Compound, Space group, Case, Method, Remark, Result
strontium scandium oxide Sr₃Sc₄O₉, R3, -, ML-r2SCAN0, without LO-TO splitting, highest optical phonon frequency at Γ 747 cm-1
Si6B7P7H36, C2, -, ML-r2SCAN, without LO-TO splitting, highest optical phonon frequency at Γ 2796 cm-1
cadmium vanadium oxide Cd₂VO₅, P-31m, "Cd–V exchange defect, charge: 0", ML-r2SCAN+U, -, total energy change on exchanging the positions of two nearby atoms 2.8 eV
rubidium potassium phosphide Rb₂KP, F-43m, "(331) face, from the bulk band edges", ML-r2SCAN+rVV10, -, VBM depth below vacuum 1.9 eV
Pb(111) on LaScO3(100) (orthorhombic perovskite structure), -, -, ML-r2SCAN+rVV10 with HSE06 band edges, -, electron Schottky barrier 2.4 eV
MgAl₂O₄(110)/MoO₃(100), -, -, ML-r2SCAN+rVV10 with HSE06 band edges, -, hole barrier from MgAl₂O₄ into MoO₃ 1.6 eV
Al, -, Se in dilute solid solution, ML-r2SCAN, -, dissolution energy from the elemental solute 1.0 eV
intermetallic Tc₂Ir₃Pt₂, Cmmm, -, ML-r2SCAN, -, E_f -0.1 eV atom⁻¹
GaSb₂O₆, P-1, -, ML-r2SCAN+U and HSE06, -, static dielectric constant κ 18
intermetallic Y₄Bi₃, I-43d, (310) face, ML-r2SCAN, -, surface energy per unit area 0.9 J/m2
Cu(111) on Sr-ended SrZrO3(101) (orthorhombic perovskite structure), -, -, ML-r2SCAN+rVV10 with HSE06 band edges, -, electron Schottky barrier 2.0 eV
glassy In-Sn-Zn-Hf-O (cation ratio In:Sn:Zn:Hf = 48:35:10:7), -, -, ML-r2SCAN+rVV10, a learned potential made the glass, Young's modulus of elasticity 117 GPa
CdH2, Pbca, -, ML-r2SCAN+rVV10, -, hole eff. mass 0.5 m_e
lead praseodymium sulfide PbPr₂S₄, I-42d, (101) face, ML-r2SCAN+rVV10, -, surface energy per unit area 0.8 J/m2
Ti3Mn3Ge2Si, P-62m, -, ML-r2SCAN, -, plasma energy ħω_p 2.3 eV
amorphous B oxynitride with 39% N, -, -, ML-r2SCAN with HSE06's shift, a learned potential made the glass; this method failed a lab check, estimated optical gap E_opt from Tauc extrapolation 5.3 eV
Ba4SiP4, P-43n, -, ML-HSE06, -, estimated energy gap 1.7 eV
actinium indium nitride Ac₂InN₃, Pnma, -, ML-r2SCAN, -, modulus of rigidity (G) 55 GPa
interface between HfGe and CdZnTe₂(001), -, -, ML-r2SCAN, -, interface energy E_int 0.7 J/m2
interface between ZrIr₃ and c-BN(110), -, -, ML-r2SCAN, -, interface energy E_int 3.6 J/m2
TlGa3I4, Cmmm, "(010) surface, from the bulk band edges", ML-HSE06, -, VBM depth below vacuum 4.9 eV
C₅H₆MnN₈, Fdd2, -, ML-r2SCAN+rVV10, -, estimated energy gap 2.3 eV
PtSb(10-11)/BP(111)B stack, -, -, ML-r2SCAN+rVV10 with HSE06 band edges, this method failed a lab check, electron Schottky barrier 1.4 eV
"TiW(110) [bcc (110)] on top of La₂BiS₂(101) [I4/mmm], coincidence cell 4", -, -, ML-r2SCAN+rVV10, this method failed a lab check, work of separation (WoS) 2.3 J/m2